compound & symmetry & system & theory & remark & result \\
\hline
Ni4PtIn & F-43m & - & ML-r2SCAN & - & Drude plasma frequency 4.59 eV \\
interface between In(101) and B2O3(01−11) (trigonal boria type) & - & - & ML-r2SCAN+rVV10 & this method failed a lab check & reversible work per unit area to separate the interface into two free surfaces 0.22 J/m2 \\
Fm-3m Rb2Se(111) on P-3m1 SrMg2N2(0001) & - & - & ML-r2SCAN+rVV10 with HSE06 band edges & - & ΔEv (film relative to the substrate) -1.08 eV \\
interface between Mg(0001) and Mg-terminated KMgF3(001) (cubic perovskite type) & - & - & ML-r2SCAN+rVV10 with HSE06 band edges & - & n-type SBH 3.25 eV \\
interface of InSb with MgTe0.9375Se0.0625, pseudomorphic on CdTe(001) & - & - & ML-HSE06+SOC & this method failed a lab check & ΔEc (second layer relative to the first layer) 1.26 eV \\
PbAs2Se4 & R-3m & (0001) surface, from the bulk band edges & ML-HSE06 & - & ionization energy 5.45 eV \\
tetragonal Dy2O2Te(102) on top of cubic Ca3BiN(110), lattice match 2 & - & - & ML-r2SCAN+rVV10 with HSE06 band edges & 4f levels left out & ΔEv (film relative to the substrate) -1.77 eV \\
a-Lu0.6Nd0.4O1.5/1L WS2 insulator-semiconductor interface & - & - & ML-r2SCAN with hybrid band edges & a learned potential made the glass; this method failed a lab check; 4f levels left out & conduction band discontinuity (insulator relative to the semiconductor) 3.14 eV \\
Cs3Si(NO3)F6 & P63/mmc & - & ML-r2SCAN & - & electronic part of the relative permittivity at the r²SCAN level 2.16 \\
ZrTiAs2 (112) & P4/mmm, #123 & - & ML-r2SCAN+rVV10 & - & work function 4.00 eV \\
As10B21Te52Se17 glass & - & - & ML-r2SCAN with HSE06's shift & a learned potential made the glass; this method failed a lab check & estimated Eg (Tauc) 0.98 eV \\
BaLaTm2VAg2O9 & P-1, #2 & - & ML-r2SCAN & - & static dielectric constant κ 20.6 \\
1L WSSe (Se side down)/HfSiS & - & - & ML-r2SCAN+rVV10 with HSE06 band edges & this method failed a lab check & n-type SBH 1.48 eV \\
1L SnO/Cu(110) & - & - & ML-r2SCAN+rVV10 with HSE06 band edges & this method failed a lab check & n-type SBH 1.64 eV \\
Pm-3m NiAl(111) on P21/m HfSe3(10-1) & - & - & ML-r2SCAN+rVV10 & this method failed a lab check & work per unit area to separate the interface into two free surfaces 1.90 J/m2 \\
CoZn3 & Pm-3m, #221 & Va_Co (q = 0), at the Co-rich extreme & ML-r2SCAN & - & ΔEf 0.37 eV \\
bilayer of YCI & - & - & ML-r2SCAN+rVV10 & this method failed a lab check & energy per unit area required to separate the layers 0.238 J/m2 \\
V4CuMoO14 & Cm, #8 & - & ML-r2SCAN & - & shear modulus G 34.6 GPa \\
Ni2Ag3As4O17 & P4, #75 & - & ML-HSE06 & - & high-frequency dielectric constant 5.60 \\
cubic HfB12(110) contact on tetragonal LaOF(001) & - & - & ML-r2SCAN+rVV10 with HSE06 band edges & this method failed a lab check & n-type SBH 2.97 eV \\
Tl2BaTe2 & P-3m1 & - & ML-HSE06 & - & high-frequency dielectric constant 7.91 \\
Ca2MnCu3N4 & P-4m2, #115 & - & ML-r2SCAN & - & Drude plasma frequency 2.45 eV \\
Cu(Be) alloy at 500 K & - & - & ML-r2SCAN & - & Gibbs free energy of grain boundary segregation -0.41 eV \\
(ZrO2)0.844(Ta2O5)0.081(Lu2O3)0.075 glass & - & - & ML-r2SCAN+rVV10 & a learned potential made the glass & Young's modulus (Y) 131 GPa \\
NaBiO2 & R-3m, #166 & - & ML-DD-RSH-CAM with spin-orbit coupling & - & estimated VBM–CBM gap 2.52 eV \\
TaMoN on AlN(000-1) & - & - & ML-r2SCAN with HSE06 band edges & this method failed a lab check & n-type SBH 2.26 eV \\
orthorhombic Ca3SiO(001)/tetragonal MoSi2(101), lattice match 3 & - & - & ML-r2SCAN+rVV10 & this method failed a lab check & work per unit area to separate the interface into two free surfaces 1.72 J/m2 \\
Pnma CaZrO3(010) on P21/c Bi2O3(010) & - & - & ML-r2SCAN+rVV10 & this method failed a lab check & work per unit area to separate the interface into two free surfaces 1.11 J/m2 \\
20.5Ga₂O₃-34.9SnO₂-25.3TeO₂-19.3HfO₂ glass (mol%) & - & - & ML-r2SCAN+rVV10 & a learned potential made the glass & material density 6.33 g cm⁻³ \\
Hf2ZnAl3 & P63/mmc, #194 & - & ML-r2SCAN & - & bulk modulus K 128 GPa \\
PdCu3 on In2AsP(110) & - & - & ML-r2SCAN with HSE06 band edges & this method failed a lab check & n-type SBH -0.03 eV \\
Ba4Bi2Sb & I-42d, #122 & - & ML-HSE06 & - & estimated VBM–CBM gap 0.00 eV \\